## Nb₃Ru₂Ga (space group Cmmm)
ML-DFT (r2SCAN) results
mean interband ε2 from 800 to 2500 nm: 46.0

## Mg₆Be₁₂Zn₂₄Cu₁₄Si₇ (space group I4/mmm)
ML-DFT (r2SCAN) results
mean interband ε2 from 800 to 2500 nm: 53.9